| Formula | Symmetry | Method | Remark | Result |
|---|---|---|---|---|
| Sr<sub>3</sub>P<sub>2</sub> | No. 206 | ML-r2SCAN+rVV10 | - | electron band mass 0.34 mₑ |
| interface of Na<sub>0.5</sub>Ag<sub>0.5</sub>Ta<sub>0.5</sub>Nb<sub>0.5</sub>O<sub>3</sub> with LaAlO<sub>3</sub>, coherently strained to (001)-oriented LSAT | - | an ML model of a dielectric-dependent hybrid with spin–orbit coupling | this method failed a lab check | valence band offset E<sub>v</sub>(first layer) − E<sub>v</sub>(second layer) 0.75 eV |